Estimated by a model fitted to DFT

interface between Ag (001) and NbB (111)
functional: ML-r²SCAN+rVV10
remark: this method has passed no lab check, and failed one on pairs that react
W_sep: 2.64 J/m2

δ-Ni₂Si (001) with a tetragonal TiAl₃ (112) overlayer
functional: ML-r²SCAN+rVV10
W_sep: 3.54 J/m2